Machine-learning estimates, not calculations

tetragonal Ti5Si4(100) on α-Ta(100)
functional: surrogate r2SCAN+rVV10
work of separation W_sep: 4.21 J/m2

Im-3m Nb(111) on I4/mcm Ta2Ni(101)
functional: surrogate r2SCAN+rVV10
work of separation W_sep: 5.27 J/m2

hexagonal AuSn(0001) on cubic RuAl(110)
functional: surrogate r2SCAN+rVV10
work of separation W_sep: 2.72 J/m2

cubic HfW2(100) on tetragonal ZnGa2Se4(001)
functional: surrogate r2SCAN+rVV10
remark: this method failed a lab check: work of separation
work of separation W_sep: 3.88 J/m2

Pm-3m LaSn3(100) on R-3 BaSnF6(10-10)
functional: surrogate r2SCAN+rVV10
remark: this method failed a lab check: work of separation
work of separation W_sep: 1.59 J/m2

rhombohedral BaGeF6(10-10) on cubic Rb2PbCl6(100)
functional: surrogate r2SCAN+rVV10
work of separation W_sep: 0.42 J/m2

Fm-3m PrH2(110) on P63mc ZnO(11-20)
functional: surrogate r2SCAN+rVV10
remark: this method failed a lab check: work of separation
work of separation W_sep: 1.83 J/m2

L10 MnPt(101) on orthorhombic BaPdS2(110)
functional: surrogate r2SCAN+rVV10
remark: this method failed a lab check: work of separation
work of separation W_sep: 1.46 J/m2

Immm LiC(101) on I41/amd CaCrO4(101)
functional: surrogate r2SCAN+rVV10
work of separation W_sep: 0.78 J/m2

perovskite Ti3AlN(100) on cubic SrS(100)
functional: surrogate r2SCAN+rVV10
remark: this method failed a lab check: work of separation
work of separation W_sep: 1.19 J/m2

P4/mmm MnPd(110) on I4/m Nb5Te4(100)
functional: surrogate r2SCAN+rVV10
work of separation W_sep: 1.15 J/m2

cubic NiAl(110) on rhombohedral InBO3(10-11)
functional: surrogate r2SCAN+rVV10
remark: this method failed a lab check: work of separation
work of separation W_sep: 1.25 J/m2

hexagonal Co(0001) on cubic Rb2TeCl6(111)
functional: surrogate r2SCAN+rVV10
remark: this method failed a lab check: work of separation
work of separation W_sep: 0.72 J/m2

bcc Nb(110) on rhombohedral MgPSe3(0001)
functional: surrogate r2SCAN+rVV10
remark: this method failed a lab check: work of separation
work of separation W_sep: 3.04 J/m2

hexagonal Pt2B(10-10) on B2 YAg(111)
functional: surrogate r2SCAN+rVV10
work of separation W_sep: 3.39 J/m2

cubic PbTiO3(100) on tetragonal CuInSe2(101)
functional: surrogate r2SCAN+rVV10
work of separation W_sep: 0.61 J/m2

P63/mmc Dy(0001) on Fm-3m ThGe(100)
functional: surrogate r2SCAN+rVV10
work of separation W_sep: 2.26 J/m2

P63/mmc Zr(0001) on Im-3m Na(110)
functional: surrogate r2SCAN+rVV10
work of separation W_sep: 1.3 J/m2

tetragonal CuBSe2(101) on CsCl-type TlCl(110)
functional: surrogate r2SCAN+rVV10
work of separation W_sep: 0.56 J/m2

Pm-3n Mo3Si(111) on Cmce LaOS(110)
functional: surrogate r2SCAN+rVV10
remark: this method failed a lab check: work of separation
work of separation W_sep: 2.1 J/m2

cubic PbS(100) on cubic NaF(100)
functional: surrogate r2SCAN+rVV10
work of separation W_sep: 0.29 J/m2

Fm-3m Ag(110) on Fd-3m C(110)
functional: surrogate r2SCAN+rVV10
remark: this method failed a lab check: work of separation
work of separation W_sep: 1.61 J/m2

rock salt-type TiC(001)/Os(0001) interface
functional: surrogate r2SCAN+rVV10
remark: this method has passed no lab check, and failed one on pairs that react
work of separation W_sep: 3.7 J/m2

orthorhombic SrSn(010) on cubic AuZn(111)
functional: surrogate r2SCAN+rVV10
work of separation W_sep: 1.47 J/m2